Estimates, from a fitted model

# ML-estimated coefficient of thermal conductivity [W/(m K)]; ML-estimated Young modulus [gigapascals]; ML-estimated enthalpy of formation ΔH_f [eV/atom]
Y0.34Zr0.66O1.926, 3.05, 220, -3.8
LiY0.53Lu0.47F4, 4.19, 90, -4.0
SmFeAl3, 5.7, 150, -0.45
YbZn2Bi2 (space group P-3m1, #164), 1.92, 49, -0.41
ZnGe0.9Si0.1As2, 6.9, 100, -0.22
K2LaBO4, 1.58, 66, -2.8
Ba6.99Sr0.01Ga4As9, 1.00, 61, -1.0
PtCoSb, 14.3, 130, -0.31
potassium metagermanate, 2.52, 54, -2.1
Nb0.8Cr0.2C, 26.0, 450, -0.57
Te0.92Br0.08F4, 0.95, 24, -2.1
Hf3Se4Cl, 2.42, 78, -1.5
Ba5Sn2As6 (space group Pbam, #55), 0.95, 56, -1.0
RbGaTe2, 1.16, 26, -0.8
La4Al2Te6S3, 0.98, 60, -1.6
LaInS3, 1.16, 76, -1.6